Machine-learning estimates, not calculations

* YN (100) [Fm-3m]/Ca2Si (001) [Pnma]: ML-r2SCAN+rVV10 ideal work of separation (W_sep) 0.9 J m-2
* CuGaSe2 (101) [I-42d]/Li2S (110) [Fm-3m]: ML-r2SCAN+rVV10 ideal work of separation (W_sep) 0.5 J m-2
* Fm-3m Pt(111) on P63mc ZnO(10-10): ML-r2SCAN+rVV10 (remark: this method failed a lab check: work of separation) ideal work of separation (W_sep) 1.8 J m-2
* Mo3Si (100) [Pm-3n]/Ba2ZnSb2 (010) [Ibam]: ML-r2SCAN+rVV10 (remark: this method failed a lab check: work of separation) ideal work of separation (W_sep) 1.8 J m-2